Estimates from a network trained on simulations for known or invented materials

When the interface between TiAl3 and BeTe(001) is calculated with ML-r2SCAN with HSE06 band edges (remark: this method failed a lab check), the n-type Schottky barrier is 1.6 eV.